Values estimated by a neural network for real and hypothetical materials

Formula; Symmetry; Method; Elastic constant (C11) [GPa]
Ni2PdSe4; P-1; ML-r2SCAN; 121